Surrogate-model predictions

Within estimated r2SCAN+rVV10, the hexagonal NbN(101̄0)/MoP(101̄0) interface is found to have a work per unit area to separate the interface into two free surfaces of 1 J m⁻².
the Nb₃Te(111)/Ru(0001) interface was studied in estimated r2SCAN+rVV10, where its work per unit area to separate the interface into two free surfaces equals 4.5 J m⁻².
Pmc21 ScAlN2(110) [wurtzite (10-10)] on Fm-3m RbBr(110) was studied in estimated r2SCAN+rVV10, where its work per unit area to separate the interface into two free surfaces equals 0.7 J m⁻².
the PtSn(101̄1)/NbSe₂(0001) interface was studied in estimated r2SCAN+rVV10, where its work per unit area to separate the interface into two free surfaces equals 1.2 J m⁻².
Within estimated r2SCAN+rVV10, the AuSn₄(001)/TaO₂(100) interface is found to have a work per unit area to separate the interface into two free surfaces of 0.5 J m⁻².
Within estimated r2SCAN+rVV10, I4/mcm V5Si3(101) on I4/mmm KAgO(110) (remark: this method failed a lab check: work of separation) is found to have a work per unit area to separate the interface into two free surfaces of 1.3 J m⁻².
Within estimated r2SCAN+rVV10, the Cu₂GeTe₃(010)/Dy₂O₂Te(103) interface (remark: this method failed a lab check: work of separation) is found to have a work per unit area to separate the interface into two free surfaces of 0.4 J m⁻².
P6/mmm TiB2(0001) on Pm-3m TbZn(100) was studied in estimated r2SCAN+rVV10, where its work per unit area to separate the interface into two free surfaces equals 4.4 J m⁻².